Approximate values from a learned model for possibly hypothetical materials (not simulated directly).

Calculations on neutral v(O) in Ba2 La1 O6 Ta1 (C2/m) (O-rich) with ML-DFT-r2SCAN yield a formation energy of 6.82 eV.

With ML-DFT-r2SCAN, we obtain for the (130) surface of TaRu (Cmcm) a work function of 4.40 eV.

Calculations on C6H18HgMnN4Sb2Se5 (P-1) with ML-r2SCAN+rVV10 yield an effective mass of electrons of 1.38 m0.

With ML-r2SCAN+rVV10, we obtain for a stack of two NbPtSe5 monolayers (remark: this method failed a lab check) an interfacial work of separation of 0.360 J/m².

With ML-r2SCAN and r2SCAN+rVV10, we obtain for Gd1 Lu2 Rb3 S6 (P-1) a high-frequency dielectric constant ε∞ of 4.58.

With ML-r2SCAN+rVV10, we obtain for As6 Se18 V4 (P-1) an effective mass of electrons of 3.0 m0.

With ML-DFT-r2SCAN, we obtain for Bi6 Pr4 S19 Zr2 (P-1) an effective mass of electrons of 1.17 m0.

Calculations on Cr1 Ni8 (I4/mmm) with ML-DFT-r2SCAN yield a compression modulus of 209 GPa.

With ML-DFT-HSE06, we obtain for As1 Hf1 Te1 (P21/c) a predicted E_gap of 0.00 eV.

Calculations on the (011) surface of Cd2CrO4 (P21/c) (from the bulk band edges) with ML-r2SCAN+U yield an ionisation energy of 5.35 eV.

Calculations on Cr(As) in ordered In0.75Al0.25As (P-43m) with ML-r2SCAN+rVV10 with HSE06 band edges (remark: further charges may be stable) yield a (0/-) defect level above the top of the valence band of 0.66 eV.

With ML-r2SCAN+rVV10, we obtain for amorphous Hf73Pd27 oxide (remark: a learned potential made the glass) a tensile modulus of 129 GPa.

Calculations on the (111) face of Bi2 Mn1 S6 Sn1 (P21/c) with ML-r2SCAN+rVV10 yield an ionisation energy of 5.42 eV.

With ML-DFT-r2SCAN, we obtain for the (120) surface of CsGaTi4O10 (I4/m) an ionisation energy of 6.38 eV.

With ML-r2SCAN+rVV10 with HSE06 band edges, we obtain for Ca2SnS4 (100) [Ama2] covered by face-centered cubic Au (110), coincidence cell 2 (remark: this method failed a lab check) an n-type SBH of 1.29 eV.

Calculations on a-YAlSe3/GaAs with ML-r2SCAN with hybrid band edges (remark: a learned potential made the glass; this method failed a lab check) yield a conduction band discontinuity (YAlSe3 relative to GaAs) of 1.39 eV.

With ML-DFT-r2SCAN, we obtain for In1 Te3 Y1 (R3m) a shear elastic modulus of 12.7 GPa.

Calculations on the (310) face of Ca1 In4 (Im-3m) with ML-DFT-r2SCAN yield a specific surface energy of 0.51 J/m².

Calculations on a-Ti0.6Zr0.4O2/Ge with ML-r2SCAN with hybrid band edges (remark: a learned potential made the glass; this method failed a lab check) yield a conduction band discontinuity (Ti0.6Zr0.4O2 relative to Ge) of 1.37 eV.

With ML-r2SCAN+rVV10, we obtain for monolayer GaTe on Sc(0001) an unrelaxed work of adhesion of 2.90 J/m².

With ML-DFT-r2SCAN, we obtain for Al4 La1 Sr1 (Imm2) a shear elastic modulus of 40.9 GPa.

Calculations on a-Dy0.6Si0.4O1.46N0.16/GaN with ML-r2SCAN with hybrid band edges (remark: a learned potential made the glass; this method failed a lab check; 4f levels left out) yield a conduction band discontinuity (Dy0.6Si0.4O1.46N0.16 relative to GaN) of 2.33 eV.

With ML-r2SCAN+rVV10 with HSE06 band edges, we obtain for monolayer PtS2 on VTe2 (remark: this method failed a lab check) an n-type SBH of 0.74 eV.

Calculations on P63/mmc MgMoN2(0001) on Cmc21 Bi2SiO5(110), fit 3 with ML-r2SCAN+rVV10 with HSE06 band edges yield a barrier height for holes going from MgMoN2 to Bi2SiO5 of 3.51 eV.